Estimates for ideal, clean interfaces

Cd (0001)/Si-terminated La$_2$SiO$_5$ (010) | surrogate r2SCAN+rVV10 (remark: this method failed a lab check: a work of adhesion's change between two substrates) | ideal work of separation 0.43 J/m²
Pnma CaTiO3(001) on P-4m2 Ga2AsP(112) [zincblende (110)] | surrogate r2SCAN+rVV10 | ideal work of separation 1.28 J/m²
cubic Rb$_3$AuO (110) covered by chalcopyrite AgGaTe$_2$ (101) | surrogate r2SCAN+rVV10 | ideal work of separation 0.48 J/m²
Cmcm CaAg(010) on P63/mmc V2GaC(0001) | surrogate r2SCAN+rVV10 | ideal work of separation 2.22 J/m²
tetragonal Hf$_2$Ge (101) covered by tetragonal CuAl$_2$ (110) | surrogate r2SCAN+rVV10 | ideal work of separation 2.9 J/m²
Fm-3m BaF2(110) on I-42d CdSnAs2(110) | surrogate r2SCAN+rVV10 | ideal work of separation 0.58 J/m²
cubic Ir$_3$Ge$_7$ (100) covered by tetragonal CoPt (001) | surrogate r2SCAN+rVV10 | ideal work of separation 3.58 J/m²
Fm-3m TaN(100) on P6/mmm NbB2(10-11) | surrogate r2SCAN+rVV10 | ideal work of separation 3.15 J/m²